Properties predicted by machine learning.

Crystal	Space group	Theory	Degree of spin polarization of the current [%]
tetragonal Ac₃Pu₂O₁₀	I4/mmm, tetragonal	ML-r2SCAN	100
tetragonal Mo₆Si₅	I4₁/acd, tetragonal	ML-r2SCAN	1
MnPdB	Fdd2	ML-r2SCAN	30
orthorhombic FeOBr₄	Cmmm, orthorhombic	ML-r²SCAN+rVV10	17
CaNiSe3	R-3c	ML-r²SCAN+U	83
orthorhombic Nb₅IrB₄	Pmmn, orthorhombic	ML-r2SCAN	-3
tetragonal CrZn₅Ni₆	I4₁/acd, tetragonal	ML-r2SCAN	-4
orthorhombic Sr₂Nb₂OsO₈	Immm, orthorhombic	ML-r2SCAN	-27
monoclinic WNi₃	C2/m, monoclinic	ML-r2SCAN	7
monoclinic La₃Ru₂Cu₄	C2/m, monoclinic	ML-r2SCAN	5
Mn2AlIn6Cu	P-3m1	ML-r2SCAN	33
orthorhombic MnCu₅Zn₆	Immm, orthorhombic	ML-r2SCAN	47
orthorhombic HfCoB₈Pd₆	Cmmm, orthorhombic	ML-r2SCAN	6
Nb6CuRu5	R-3m	ML-r2SCAN	0
LuNiRu2C	P4/mmm	ML-r2SCAN	-37
hexagonal Mo₂Co₃Ge	P6₃/mmc, hexagonal	ML-r2SCAN	20
monoclinic HfTi₂Fe₈Ir₃Au₄	P2₁/m, monoclinic	ML-r2SCAN	46
orthorhombic SnTa₃Mn₄	Immm, orthorhombic	ML-r2SCAN	23
orthorhombic Gd₇Y₃Sc₁₂Fe₃Pd₃	Amm2, orthorhombic	ML-r2SCAN	1
tetragonal VMo₅Si₄	P4/mmm, tetragonal	ML-r2SCAN	-5
cubic Sc₃Ni₄Sn₄	I4̄3m, cubic	ML-r2SCAN	26
monoclinic ReSi₅W₇Au₄	C2, monoclinic	ML-r2SCAN	0
tetragonal Y₆Sc₃Ni₁₆Pt₂Au₈	P4/mmm, tetragonal	ML-r2SCAN	20
monoclinic IrMg₆Ga	C2/m, monoclinic	ML-r2SCAN	22
Ba2Co15Ga2	R-3m	ML-r2SCAN	79
tetragonal La₆Mg₂Mn₁₀In₃Ag₄	P4/mbm, tetragonal	ML-r2SCAN	18
Ca2MnRuO6	C2/m	ML-r²SCAN+U	100
orthorhombic Ir₅Au	Pnnm, orthorhombic	ML-r2SCAN	2
triclinic Eu₂AlMoF₁₂	P1̄, triclinic	ML-r²SCAN+U	100
orthorhombic V₆SnPt	Amm2, orthorhombic	ML-r2SCAN	-5
Ni3Fe9C4	P1	ML-r2SCAN	41
tetragonal SrFeAs₃	I4mm, tetragonal	ML-r2SCAN	26